Q: What does ML-r2SCAN meta-GGA give for K2Cr2SnO6 (C2/m)?
A: The me* is 2.67 m0.

Q: What does ML-r²SCAN+rVV10 give for C9H25NOPbSi2 (P-1)?
A: The me* is 1.65 m0.

Task: estimate the ML-r2SCAN meta-GGA result for BaNiF5 (C2/c).
Answer: me* 5.0 m0

Task: estimate the ML-r2SCAN meta-GGA result for ZnSrPuO5 (zinc strontium plutonium oxide) (No. 15).
Answer: me* 4.9 m0

Task: estimate the ML-r²SCAN+rVV10 result for Ca3EuBr8 (calcium europium bromide) (No. 166).
Answer: me* 0.66 m0

Q: What does ML-r²SCAN+U give for BiMnO(AsO4) (P-1)?
A: The me* is 1.01 m0.

Q: What does ML-r2SCAN meta-GGA give for hafnium tetrabromide (HfBr4) (No. 15)?
A: The me* is 2.67 m0.

Task: estimate the ML-HSE06 with spin-orbit coupling where it matters, over all directions result for BaAl4O7 (C2/c) (carriers: electrons).
Answer: me* 0.45 m0

Q: What does ML-r²SCAN+rVV10 give for Rb2BiInBr6 (rubidium bismuth indium bromide) (No. 14)?
A: The me* is 0.40 m0.

Q: What does ML-r²SCAN+rVV10 give for Br24C10CaCl2P2 (No. 15)?
A: The me* is 3.2 m0.

Q: What does ML-r²SCAN+rVV10 give for Al9LaSe12Sm2Te6 (No. 2)?
A: The me* is 1.56 m0.

Q: What does ML-r²SCAN+rVV10 give for K2Na3Bi5Pb10O20 (P-1)?
A: The me* is 0.67 m0.

Task: estimate the ML-r²SCAN+rVV10 result for Br15I5Li8Tl12 (No. 8).
Answer: me* 0.67 m0

Q: What does ML-r²SCAN+rVV10 give for C13H12O5 (No. 4)?
A: The me* is 8.6 m0.

Task: estimate the ML-r²SCAN+rVV10 result for RbS4ScSi (No. 11).
Answer: me* 1.47 m0

Q: What does ML-r2SCAN meta-GGA give for AcKSeTe (No. 166)?
A: The me* is 0.59 m0.

Task: estimate the ML-r²SCAN+rVV10 result for Hf2MoO16S2Zn3 (No. 2).
Answer: me* 6.5 m0

Q: What does ML-r²SCAN+rVV10 give for ClH16O3P16S (No. 4)?
A: The me* is 6.0 m0.

Q: What does ML-r²SCAN+rVV10 give for Cs4BaH4AuI2 (P1)?
A: The me* is 1.10 m0.

Q: What does ML-r2SCAN meta-GGA give for H6K2O6Po (No. 148)?
A: The me* is 0.93 m0.

Task: estimate the ML-r2SCAN meta-GGA result for Cs3ScZnCu4S15 (R3m).
Answer: me* 1.06 m0

Task: estimate the ML-r2SCAN meta-GGA result for AgAlSTe (No. 24).
Answer: me* 0.211 m0

Q: What does ML-r²SCAN+U give for LiFe4RuO8 (lithium iron ruthenium oxide) (No. 12)?
A: The me* is 3.5 m0.

Q: What does ML-r²SCAN+rVV10 give for Rb2BaHfO4 (P2/c)?
A: The me* is 0.55 m0.

Task: estimate the ML-r²SCAN+rVV10 result for Hf3Be14Te7O14 (I4/mmm).
Answer: me* 0.71 m0

Q: What does ML-r²SCAN+rVV10 give for Rb3Sr2CaCl9 (rubidium strontium calcium chloride) (No. 164)?
A: The me* is 0.43 m0.

Task: estimate the ML-r²SCAN+rVV10 result for CdIn31P31Te (No. 160).
Answer: me* 0.089 m0

Q: What does ML-r²SCAN+rVV10 give for InSbSe3Si2Te3 (No. 82)?
A: The me* is 0.54 m0.

Q: What does ML-r²SCAN+U+rVV10 give for CsLi7Ti16Cl49 (cesium lithium titanium chloride) (No. 12)?
A: The me* is 14.1 m0.

Task: estimate the ML-r²SCAN+rVV10 result for C18H17GeO4 (P21).
Answer: me* 8.2 m0

Task: estimate the ML-r²SCAN+rVV10 result for C14H20O2 (P-1).
Answer: me* 5.1 m0

Q: What does ML-HSE06 with spin-orbit coupling where it matters, over all directions give for CaLaMgTaO6 (P21) (carriers: electrons)?
A: The me* is 2.58 m0.